SrAl2(TeO3)4 (P-1, No. 2) by ML-r2SCAN+U → stiffness coefficient c66 39.4 GPa
Na2PdF4 (C2/m) by ML-r2SCAN → stiffness coefficient c66 16.8 GPa
Al4As4O11 (Pm, No. 6) by ML-r2SCAN+U → stiffness coefficient c66 55.2 GPa
ordered Al2Se2.5S0.5 (Cm, No. 8) by ML-r2SCAN+rVV10 and r2SCAN → stiffness coefficient c66 15.3 GPa
Li4Ac2Al3In2O12 (I-42m, No. 121) by ML-r2SCAN → stiffness coefficient c66 80.2 GPa
Al2TeS2 (I41md, No. 109) by ML-r2SCAN+rVV10 and r2SCAN → stiffness coefficient c66 19.3 GPa
Ag2Au3Ir3 (Immm, No. 71) by ML-r2SCAN → stiffness coefficient c66 63.5 GPa
Y8Mn6Al4In3O14 (Amm2, No. 38) by ML-r2SCAN → stiffness coefficient c66 69.6 GPa